Estimates for ideal, clean interfaces

surrogate r2SCAN+rVV10 gives RuSi(100)/Rb2HgO2(001) a work of separation of 0.37 J/m².